Properties predicted by machine learning for materials that may not exist (not simulated directly)

ML-r2SCAN+rVV10 gives Si(100) [Fd-3m] grown on LaCuOSe(101) [P4/nmm] (remark: this method failed a lab check) a work per unit area to separate the interface into two free surfaces of 1.4 J/m^2.